Estimated by a model fitted to DFT

Task: estimate the surrogate HSE06 result for As on Si's site next to Mg on Si's site in 4H-SiC (P63mc).
Answer: pair binding energy ((As_{Si}–Mg_{Si})^{•} formed from As_{Si}^{•} + Mg_{Si}^{×}, positive means attraction) 0.17 eV

Q: What does ML-predicted HSE06 give for a fluorine–lithium defect pair (F_{i}–Li_{i}) in monoclinic hafnium oxide (P2_1/c)?
A: The pair binding energy (Fermi level at the conduction band minimum, positive means attraction) is 0.16 eV.

Task: estimate the ML-HSE06 result for a gold–nitrogen defect pair (Au_{C}–N_{C}) in cubic diamond (carbon).
Answer: pair binding energy (Fermi level at the valence band maximum, positive means attraction) 1.67 eV

Task: estimate the ML-estimated HSE06 result for S on N's site next to Ta on Ga's site in wurtzite GaN (P63mc).
Answer: pair binding energy (Fermi level at the conduction band minimum, positive means attraction) 0.35 eV

Task: estimate the surrogate HSE06 result for a beryllium–carbon defect pair (Be_{i}–C_{i}) in alpha-quartz silica.
Answer: pair binding energy (neutral defects, positive means attraction) 3.96 eV

Task: estimate the ML-predicted HSE06 result for an indium–beryllium defect pair (In_{Al}–Be_{i}) in aluminum nitride (AlN).
Answer: pair binding energy (neutral defects, positive means attraction) 0.32 eV

Q: What does surrogate HSE06 give for an arsenic–nickel defect pair (As_{Si}–Ni_{Si}) in silicon (Si)?
A: The pair binding energy ((As_{Si}–Ni_{Si})′ formed from As_{Si}^{•} + Ni_{Si}′ + e⁻, positive means attraction) is 0.86 eV.

Q: What does estimated HSE06 give for a molybdenum–tungsten defect pair (Mo_{Al}–W_{Al}) in theta-alumina?
A: The pair binding energy ((Mo_{Al}–W_{Al})^{•••••} formed from Mo_{Al}^{••} + W_{Al}^{•••}, positive means attraction) is -2.44 eV.

Task: estimate the ML-predicted HSE06 result for a titanium–lithium defect pair (Ti_{Ga}–Li_{i}) in monoclinic gallium oxide.
Answer: pair binding energy ((Ti_{Ga}–Li_{i})^{••} formed from Ti_{Ga}^{•} + Li_{i}^{•}, positive means attraction) -0.38 eV

Task: estimate the ML-HSE06 result for a scandium–silicon defect pair (Sc_{Ge}–Si_{Ge}) in rutile germanium dioxide.
Answer: pair binding energy (neutral defects, positive means attraction) 0.26 eV

Task: estimate the estimated HSE06 result for an oxygen–silicon defect pair (O_{Hf}–Si_{Hf}) in monoclinic HZO (HfZrO4) (Pc) (an ordered alloy).
Answer: pair binding energy ((O_{Hf}–Si_{Hf})^{••} formed from O_{Hf}^{••} + Si_{Hf}^{×}, positive means attraction) 1.3 eV